BiIn0.25Sc0.75O3/lanthanum scandate grown on LaInO3(001) was studied in an ML model of a dielectric-dependent hybrid + spin-orbit coupling (remark: this method failed a lab check), where its hole barrier from the first layer into the second equals 0.7 eV.
Within ML-r2SCAN meta-GGA, Mg2CdS3 in Cmc21 is found to have a static dielectric constant of 7.
Cs2KAg3As2 in R-3m was studied in ML-r2SCAN+rVV10, where its bulk modulus equals 24 GPa.
ordered Hf0.75Zr0.25CoNi4 in P-6m2, hexagonal was studied in ML-r2SCAN meta-GGA, where its formation energy equals -0.3 eV/atom.
Within ML-r2SCAN meta-GGA, the (112) surface plane of BaPd2 in I4/mmm, tetragonal (from the bulk band edges) is found to have an ionization potential of 3.0 eV.
Within ML-r2SCAN meta-GGA, Ca2Rh2In in C2/c, monoclinic is found to have a formation energy of -0.6 eV/atom.
Within ML-r2SCAN meta-GGA, Ba8PtAg2 in C2/m, monoclinic is found to have a shear modulus of 6 GPa.
melt-quenched amorphous As0.39Te0.05Se0.56 was studied in ML-r2SCAN+rVV10 (remark: a learned potential made the glass), where its density equals 4.5 g/cm³.